# Neural-network predictions for real and hypothetical materials (not calculations)

ML-r2SCAN+rVV10 run on Mg4Te3Se (Pmm2) finished: effective mass of electrons = 0.236 m_e
ML-r2SCAN run on Sr2Ca2Zr2AsN7 (P-1) finished: effective mass of electrons = 0.78 m_e
ML-r2SCAN+rVV10 run on YAgP2Se6 (P-31c) finished: effective mass of electrons = 1.33 m_e
ML-r2SCAN run on Pb3O2Se (Cmcm) finished: effective mass of electrons = 0.30 m_e
ML-r2SCAN+U+rVV10 run on LaC4O4·6H2O (P21/c) finished: effective mass of electrons = 9.7 m_e
ML-r2SCAN run on BaZnTeO5 (C2/c) finished: effective mass of electrons = 0.39 m_e
ML-r2SCAN+rVV10 run on Fr2KLuCl6 (Fm-3m) finished: effective mass of electrons = 0.42 m_e
ML-r2SCAN run on NaSr3RuO6 (P21/c) finished: effective mass of electrons = 10.1 m_e
ML-r2SCAN+U run on Rb2NpO4 (I4/mmm) finished: effective mass of electrons = 2.33 m_e
ML-r2SCAN+rVV10 run on Sn2Se3 (Cc) finished: effective mass of electrons = 0.66 m_e
ML-r2SCAN run on RuW2Se4 (P-1) finished: effective mass of electrons = 0.87 m_e
ML-r2SCAN+rVV10 run on Fr6CdBr6Cl2 (Fm-3m) finished: effective mass of electrons = 0.42 m_e
ML-r2SCAN+rVV10 run on C8H10Mg6O5 (P21) finished: effective mass of electrons = 2.8 m_e
ML-r2SCAN+rVV10 run on LiInRhCl6 (P-31c) finished: effective mass of electrons = 6.9 m_e
ML-r2SCAN run on NaLiTa2S2F8 (P21) finished: effective mass of electrons = 9.8 m_e
ML-r2SCAN+rVV10 run on SSe (Fddd) finished: effective mass of electrons = 0.83 m_e